Estimated by a model fitted to DFT

Formula; System; Method; E_bind (> 0 is attractive) for (F_O–Cr_i)[4+] formed from F_O[1+] + Cr_i[3+] [eV]
m-hafnium(IV) oxide; F_O–Cr_i complex; ML-estimated HSE; -0.64